Machine-learning estimates for real and hypothetical materials

Task: estimate the ML-r²SCAN+U result for NaSr<sub>3</sub>Cr<sub>3</sub>GaAsO<sub>11</sub> in P1, no. 1.
Answer: Poisson's ratio σ 0.279